Estimates, from a fitted model

Columns: ML-estimated band gap [electron-volts]; ML-estimated thermal conductivity λ [W/(m K)]
Ce0.94La0.06N: 0.92, 7.3
Rb2Zn3SnAs4: 0.71, 1.42
Fe2.5Ni0.5P2O8: 2.80, 3.00
Rb7Ru4Br19: 1.47, 0.60
Ge0.98Sn0.02Se: 1.14, 1.49
CdCrFeO4: 1.78, 5.5
Mg1.8Co1.2B50C8: 2.18, 31.8
Ca3Se4: 1.94, 1.70
Hg3Te2F2: 2.20, 0.53
MgGaFeO4: 2.46, 8.0
CsPrSiSe4: 2.77, 0.69
Mn3Sb8MoO24: 2.17, 4.68
magnesium selenate: 5.28, 5.2
Ho2S2.7As0.3: 1.99, 1.86
Yb0.25La0.75AgO2: 3.12, 2.67
MnC2(ON)2: 4.59, 3.68